Machine-learning estimates for possibly hypothetical materials (not simulated directly):

Q: What does an ML model of the study of adsorption in HSE06 (starting from r2SCAN+rVV10's structures) give for a (0 0 1)-oriented Sc2Co3Ga4 surface in Fmmm?
A: The adsorption energy of S by HSE06 is -2.21 eV.

Task: estimate the ML-RPBE result for a (1 1 0)-oriented Ti5VRu4 surface in P4/mmm.
Answer: adsorption energy of H by RPBE -0.97 eV

Q: What does ML-RPBE give for a (1 1 5)-oriented MnCo2Ni2 surface in P-4m2?
A: The adsorption energy of N by RPBE is -0.27 eV.

Task: estimate the ML-RPBE result for the (100) surface of ZrAl5Si3 in Pnma.
Answer: adsorption energy of C by RPBE 2.44 eV

Task: estimate the ML-RPBE result for a (1 1 4)-oriented NaMg6Au surface in I4/mmm.
Answer: adsorption energy of H by RPBE -0.16 eV

Q: What does an ML model of the study of adsorption in HSE06+D4 (starting from r2SCAN's structures) give for a (1 1 0)-oriented Zr6Sc3InGa5Ge3C3 surface in I4mm?
A: The adsorption energy of O by HSE06+D4 is -2.03 eV.

Task: estimate the ML-RPBE result for a (0 1 0)-oriented Mg2Zn3Ga2Ag surface in Cmcm.
Answer: adsorption energy of CO by RPBE -0.23 eV

Task: estimate the ML model of the study of adsorption in HSE06+D4 (starting from r2SCAN's structures) result for a (1 1 1)-oriented ordered Hf0.5Ti0.5Zn2 surface in Pmmm.
Answer: adsorption energy of N by HSE06+D4 -2.21 eV

Q: What does an ML model of the study of adsorption in HSE06 (starting from r2SCAN's structures) give for the (001) surface of W2B in I4/mcm?
A: The adsorption energy of CO by HSE06 is -2.66 eV.

Task: estimate the ML model of the study of adsorption in HSE06+D4 (starting from r2SCAN's structures) result for the (10-14) surface of Sn5Sb6 in R-3m.
Answer: adsorption energy of CH3 by HSE06+D4 0.77 eV

Q: What does ML-RPBE give for the (100) surface of W4SiB4 in P-4m2?
A: The adsorption energy of O by RPBE is -1.01 eV.

Task: estimate the ML model of the study of adsorption in HSE06+D4 (starting from r2SCAN's structures) result for a (0 0 1)-oriented Cr5P3 surface in I4/mcm.
Answer: adsorption energy of H by HSE06+D4 -0.62 eV

Q: What does ML-RPBE give for the (0001) surface of ScFe3Mg2 in P63/mmc?
A: The adsorption energy of C by RPBE is 1.73 eV.

Q: What does ML-RPBE give for a (10-11)-oriented MnZr surface in P-6m2?
A: The adsorption energy of O by RPBE is -2.75 eV.

Task: estimate the ML-RPBE result for a (1 1 1)-oriented YCo2SiB surface in I4mm.
Answer: adsorption energy of O by RPBE -1.57 eV

Task: estimate the ML-DFT-r2SCAN result for a (0 0 1)-oriented Sc6Tl4V7S9 surface in C2/m.
Answer: adsorption energy of H by r2SCAN 0.14 eV

Task: estimate the ML-RPBE result for the (11-1) surface of KRbNb5V5O26 in C2/c.
Answer: adsorption energy of H by RPBE -0.40 eV

Q: What does ML-RPBE give for the (010) surface of Li2CdSnTe3S in Cm?
A: The adsorption energy of H by RPBE is 0.71 eV.

Task: estimate the ML model of the study of adsorption in HSE06+D4 (starting from r2SCAN's structures) result for a (0001)-oriented TiTa2Pt2C2 surface in P6_3/mmc.
Answer: adsorption energy of H by HSE06+D4 -0.17 eV

Task: estimate the ML model of the study of adsorption in HSE06 (starting from r2SCAN's structures) result for a (11-20)-oriented InCoO3 surface in P6_3/mmc.
Answer: adsorption energy of F by HSE06 0.45 eV

Q: What does ML-DFT-r2SCAN give for a (1 1 0)-oriented Mo12Co17 surface in I-43m?
A: The adsorption energy of F by r2SCAN is -1.63 eV.

Task: estimate the ML model of the study of adsorption in HSE06 (starting from r2SCAN's structures) result for a (1 0 1)-oriented Ra2Y3Ga3O13 surface in Pbcn.
Answer: adsorption energy of F by HSE06 0.03 eV

Q: What does ML-RPBE give for a (1 0 0)-oriented IrAl2Si2 surface in C2/m?
A: The adsorption energy of N by RPBE is -0.48 eV.

Q: What does an ML model of the study of adsorption in HSE06+D4 (starting from r2SCAN's structures) give for the (101) surface of YTiC2 in Pnma?
A: The adsorption energy of H by HSE06+D4 is -1.44 eV.